Source of all values: a machine-learned model estimating the named method's output, not calculations or measurements. Some random noise has been added.

The ML-estimated HSE06 number for the neutral-state binding energy of the first-neighbour pair formed by one Ca atom in place of a host Si atom and the C interstitial in SiO2 is 4.8 eV.
Question: For the first-neighbour pair formed by one Cd atom in place of a host Hf atom and an extra vanadium atom between lattice sites in HfO2 (P21/c), what is the binding energy (energy released when two neutral defects form a neutral pair) in ML-estimated HSE06? Answer: about 5.9 eV.
Checked the ML-estimated r2SCAN film-substrate work of separation (including relaxation, with the impurity remaining on the surface where it is more stable) for a film of Cu(111) on rutile-type IrO2(101) with Cl at 6.1 atoms per nm² at the interface (remark: not checked against measurements) and got about 0.6 J/m2.
Modelling the nearest-neighbour pair of Br at a site normally held by C and a single Ni atom replacing Si in SiC (F-43m) with ML-estimated HSE06, one finds that the neutral complex binding energy is 3.85 eV.
For the work of separation (relaxed, with the impurity staying on whichever surface gives the lower energy) of the TiN(001)/Ta3N5(110) (pseudobrookite structure) boundary decorated with an amount of Cr equivalent to 1/2 ML (remark: this method failed its lab check), ML-estimated r2SCAN+rVV10 yields 2.8 J/m2.
Based on ML-estimated HSE06, the defect-pair binding energy for an extra H atom between lattice sites and Mn occupying one B site on neighbouring sites in bulk hexagonal BN (remark: all defects neutral) is estimated at 1.8 eV.
With exchange and correlation described by ML-estimated HSE06, the pairing energy (isolated neutral defects minus neutral pair, positive if bound) for interstitial Zr directly beside the Mg_In substitutional defect in crystalline InGaZnO4, with Ga and Zn ordered in rows is about 4.08 eV.
